Neural-network predictions.

Crystal & Space group & System & Method & Remark & Result \\
\hline
amorphous Al50Zr29Hf13Y8 oxynitride with 42% N & - & - & ML-r²SCAN & a learned potential made the glass & static dielectric constant 17.6 \\
baryte-type BaSO$_4$(001)/Pd(001) interface & - & - & ML-r2SCAN+rVV10 & this method failed a lab check & work of separation 0.61 J/m² \\
glassy C-B-H (6 at.% B and 6 at.% H, balance C, ρ = 2.801 g/cm³) & - & - & ML-r2SCAN+rVV10 & a learned potential made the glass & Young's modulus 541 GPa \\
Ir$_3$Si(101) grown on trigonal SiO$_2$(10$\bar{1}$0) & - & - & ML-r2SCAN+rVV10 & this method failed a lab check & work of separation 2.57 J/m² \\
Ni alloyed with Re (T = 650 K) & - & - & ML-r²SCAN & - & free energy of segregation to grain boundaries -0.16 eV \\
triclinic KBaYMoO$_6$ & P1, triclinic & barium vacancy hopping, ion charge: 2, path: the easiest & ML-r2SCAN on a learned potential's paths & - & migration barrier 3.11 eV \\
monoclinic Sc2HgSiO6 & C2/c & - & ML-r2SCAN+rVV10 & - & hole mass 2.79 m_e \\
hexagonal Sr$_2$YAg$_5$Se$_6$ & P6$_3$mc, hexagonal & v$_{\mathrm{Y}}$ center, at the defect's most favorable μ limit & ML-r2SCAN+rVV10 with HSE06 band edges & further charges may be stable & formation energy with Fermi level in mid gap 0.76 eV \\
bcc W(100) grown on ZnSnF$_6$(01$\bar{1}$2) & - & - & ML-r2SCAN+rVV10 & this method failed a lab check & work of separation 2.16 J/m² \\
monoclinic MgZn$_2$Te$_3$ & Cc, monoclinic & Te$_{\mathrm{Zn}}$ center & ML-r2SCAN+rVV10 with HSE06 band edges & further charges may be stable & transition level above valence band (+1/0) 0.62 eV \\
trigonal CdAgGaF$_6$ & P$\bar{3}$1c, trigonal & - & ML-r²SCAN & - & shear modulus 14.6 GPa \\
triclinic CaNiB$_2$O$_5$ & P1, triclinic & - & ML-r2SCAN+U & - & hole mass 5.7 m_e \\
Na(110) on TiO2(101) (anatase structure) & - & - & ML-r2SCAN+rVV10 & this method failed a lab check & work of separation 1.12 J/m² \\
cubic La$_9$ZnIn$_5$Au$_3$ & I$\bar{4}$3m, cubic & - & ML-r2SCAN+rVV10 & - & plasma frequency 1.79 eV \\
orthorhombic Zr$_5$Ti & Amm2, orthorhombic & - & ML-r²SCAN & - & shear modulus 41.7 GPa \\
amorphous Fe51B24Si25 & - & - & ML-r²SCAN & a learned potential made the glass; the modulus is about 15% above a fully relaxed glass's & Young's modulus 198 GPa \\